The numbers that follow are not calculations or measurements: all are machine-learned estimates of what the specified method would give. Some random noise has been added.

The estimated HSE06 result for the binding energy of a single P atom replacing Se and a vacancy left by a missing Se atom in adjacent positions in the monolayer WSe2 lattice (remark: all defects neutral) is 0.6 eV.
Based on estimated HSE06, the pair binding strength (energy by which the neutral pair lies below its separate neutral constituents) for the Pt interstitial next to S on the Se sublattice in zinc-blende ZnSe is estimated at about 0.7 eV.
Q: What is the estimated HSE06 neutral-pair binding energy for the first-neighbour pair formed by Ru on the Si sublattice and Ti on a host lattice site in Si (Fd-3m)? A: 1.71 eV.
The estimated HSE06 result for the defect-defect binding energy of the nearest-neighbour pair of an interstitial vanadium atom and a single Ag atom replacing Ti in rutile TiO2 (remark: all defects neutral) is 5.5 eV.
The table lists the estimated HSE06 total association energy (energy released when the vacancy and all dopants come together, all species neutral) for the vacancy-dopant cluster PIn3V in Si (Fd-3m) as 6.3 eV.
Within estimated r2SCAN+rVV10, the separation energy per unit area (after relaxation, impurity kept on the side that minimizes the energy) for the interface between Na(110) and N-ended TaN(11-21) (ε-TaN structure) containing 1.1e15 O atoms per square centimetre (remark: this method has passed no lab check, and failed one on pairs that react) comes to 1.8 J/m2.
Going by estimated HSE06, the pair binding strength (energy by which the neutral pair lies below its separate neutral constituents) for monoclinic HfO2 containing the F-on-O substitution and a single Re atom replacing Hf as nearest neighbours should be about 3.69 eV.
In the case of interstitial Cl in the interfacial region of amorphous Ga2O3/Si(001) (remark: an idealized interface; a learned potential made the glass), the bulk-to-interface segregation energy from estimated r2SCAN is -3.0 eV.
Estimated r2SCAN+rVV10 predicts the work of separation for the In(101)-on-tungsten carbide-type TaN(10-10) interface carrying O at a dose of 4.1e14 cm^-2 (remark: this method has passed no lab check, and failed one on pairs that react) to be 1.25 J/m².
The estimated HSE06 sequential binding energy (energy with which the preformed neutral cluster holds one further neutral interstitial) for a complex of one vacancy and four S on adjoining lattice sites in Ge (Fd-3m) with one Mn atom in an interstitial position attached is 1.9 eV.
Estimated incremental interstitial binding energy for Cu at an interstitial site bound to a vacancy with three S on neighbouring lattice sites in germanium (remark: all defects neutral) (estimated HSE06): about 2.36 eV.
The value we adopt for the estimated r2SCAN+rVV10 relaxed work of separation (cost per unit area of detaching the film, with the impurity on the more favourable face) of Ir(111) on La2O3(0001) (A-type sesquioxide structure) with 11.2 atoms of F per square nanometre trapped beneath the film (remark: this method failed a lab check: a work of adhesion's change between two substrates) is 0.9 J/m2.
Density functional theory with estimated HSE06 puts the neutral-state binding energy for the 1NN complex of the Si monovacancy with Pd at an interstitial site in SiC (P63mc) at about 9.2 eV.
Method: estimated HSE06; property: pair binding energy (neutral charge states, negative if unbound); structure: Ge (Fd-3m) containing one Mn atom in place of a host Ge atom and a single Bi atom replacing Ge as nearest neighbours; value: about 0.9 eV.
